trigonal In$_{3}$Ba$_{12}$Hf (#156) by ML-DFT-r2SCAN (remark: probably metallic, and in good metals electrons carry most of the heat) => amorphous limit of the lattice thermal conductivity 0.200 W/(m K)
Sc2Ti4ZnGe2Pd27 (Amm2) by ML-DFT-r2SCAN (remark: probably metallic, and in good metals electrons carry most of the heat) => amorphous limit of the lattice thermal conductivity 0.91 W/(m K)
hexagonal Cu$_{4}$Ta$_{3}$Ge$_{2}$ (#189) by ML-DFT-r2SCAN (remark: probably metallic, and in good metals electrons carry most of the heat) => amorphous limit of the lattice thermal conductivity 0.96 W/(m K)
tetragonal Ni$_{18}$Al$_{8}$Ti$_{11}$ (#139) by ML-DFT-r2SCAN (remark: probably metallic, and in good metals electrons carry most of the heat) => amorphous limit of the lattice thermal conductivity 1.28 W/(m K)
Zn3(BO3)(VO4) (Cm) by ML-DFT-r2SCAN => amorphous limit of the lattice thermal conductivity 1.27 W/(m K)
monoclinic Zn$_{5}$Ge$_{2}$V$_{4}$ (#12) by ML-DFT-r2SCAN (remark: probably metallic, and in good metals electrons carry most of the heat) => amorphous limit of the lattice thermal conductivity 1.04 W/(m K)
triclinic TaInF$_{6}$ (#1) by ML-DFT-r2SCAN => amorphous limit of the lattice thermal conductivity 0.364 W/(m K)
tetragonal BaNi$_{2}$GeGa (#107) by ML-DFT-r2SCAN (remark: probably metallic, and in good metals electrons carry most of the heat) => amorphous limit of the lattice thermal conductivity 0.553 W/(m K)
tetragonal NpSc$_{5}$Se$_{4}$ (#87) by ML-r2SCAN+rVV10 (remark: probably metallic, and in good metals electrons carry most of the heat) => amorphous limit of the lattice thermal conductivity 0.736 W/(m K)
Zr2HfCo3Ga2 (C2/m) by ML-DFT-r2SCAN (remark: probably metallic, and in good metals electrons carry most of the heat) => amorphous limit of the lattice thermal conductivity 0.92 W/(m K)
orthorhombic Ir$_{3}$Fe$_{2}$Sc$_{2}$B$_{4}$ (#69) by ML-DFT-r2SCAN (remark: probably metallic, and in good metals electrons carry most of the heat) => amorphous limit of the lattice thermal conductivity 1.25 W/(m K)
monoclinic CoMnTi$_{2}$Si$_{2}$C (#8) by ML-DFT-r2SCAN (remark: probably metallic, and in good metals electrons carry most of the heat) => amorphous limit of the lattice thermal conductivity 1.84 W/(m K)
tetragonal Ni$_{4}$SrSi$_{6}$ (#121) by ML-DFT-r2SCAN (remark: probably metallic, and in good metals electrons carry most of the heat) => amorphous limit of the lattice thermal conductivity 1.16 W/(m K)
Li4Mg2Si3Te10 (P21/c) by ML-r2SCAN+rVV10 => amorphous limit of the lattice thermal conductivity 0.398 W/(m K)
MgAl2Ga10FePRh4 (Imm2) by ML-DFT-r2SCAN (remark: probably metallic, and in good metals electrons carry most of the heat) => amorphous limit of the lattice thermal conductivity 0.92 W/(m K)
orthorhombic Au$_{2}$TiMg (#47) by ML-DFT-r2SCAN (remark: probably metallic, and in good metals electrons carry most of the heat) => amorphous limit of the lattice thermal conductivity 0.652 W/(m K)
Ta4AlGeB2 (P-6m2) by ML-DFT-r2SCAN (remark: probably metallic, and in good metals electrons carry most of the heat) => amorphous limit of the lattice thermal conductivity 1.07 W/(m K)
BiNiZn (Fddd) by ML-DFT-r2SCAN (remark: probably metallic, and in good metals electrons carry most of the heat) => amorphous limit of the lattice thermal conductivity 0.557 W/(m K)
cubic Ni$_{7}$YO$_{12}$ (#204) by ML-r2SCAN+U (remark: probably metallic, and in good metals electrons carry most of the heat) => amorphous limit of the lattice thermal conductivity 1.85 W/(m K)
monoclinic Al$_{2}$Mn$_{2}$Mg$_{4}$La$_{3}$ (#12) by ML-DFT-r2SCAN (remark: probably metallic, and in good metals electrons carry most of the heat) => amorphous limit of the lattice thermal conductivity 0.639 W/(m K)
SrLaAs2Os2 (Amm2) by ML-DFT-r2SCAN (remark: probably metallic, and in good metals electrons carry most of the heat) => amorphous limit of the lattice thermal conductivity 0.597 W/(m K)
orthorhombic Al$_{3}$CdRh$_{2}$ (#65) by ML-DFT-r2SCAN (remark: probably metallic, and in good metals electrons carry most of the heat) => amorphous limit of the lattice thermal conductivity 1.05 W/(m K)
trigonal InAl$_{2}$Na$_{3}$K$_{6}$F$_{18}$ (#143) by ML-DFT-r2SCAN => amorphous limit of the lattice thermal conductivity 0.97 W/(m K)
tetragonal Pt$_{3}$Sc$_{2}$La (#123) by ML-DFT-r2SCAN (remark: probably metallic, and in good metals electrons carry most of the heat) => amorphous limit of the lattice thermal conductivity 0.564 W/(m K)
Bi4SeO5 (C2/m) by ML-r2SCAN+rVV10 => amorphous limit of the lattice thermal conductivity 0.469 W/(m K)
Na2Se2O7 (C2/c) by ML-DFT-r2SCAN => amorphous limit of the lattice thermal conductivity 0.784 W/(m K)
orthorhombic ReSmO$_{4}$ (#33) by ML-DFT-r2SCAN => amorphous limit of the lattice thermal conductivity 1.13 W/(m K)
monoclinic Ni$_{8}$SiAs$_{2}$ (#12) by ML-DFT-r2SCAN (remark: probably metallic, and in good metals electrons carry most of the heat) => amorphous limit of the lattice thermal conductivity 1.11 W/(m K)
Si2Ge9Se4S6 (C2/m) by ML-DFT-r2SCAN => amorphous limit of the lattice thermal conductivity 0.499 W/(m K)
monoclinic In$_{5}$Mn$_{2}$Mg$_{4}$ (#10) by ML-DFT-r2SCAN (remark: probably metallic, and in good metals electrons carry most of the heat) => amorphous limit of the lattice thermal conductivity 0.589 W/(m K)
Sr2CrPt3Ba4 (Cm) by ML-DFT-r2SCAN (remark: probably metallic, and in good metals electrons carry most of the heat) => amorphous limit of the lattice thermal conductivity 0.247 W/(m K)
trigonal Al$_{2}$Ca$_{6}$N (#164) by ML-DFT-r2SCAN (remark: probably metallic, and in good metals electrons carry most of the heat) => amorphous limit of the lattice thermal conductivity 0.733 W/(m K)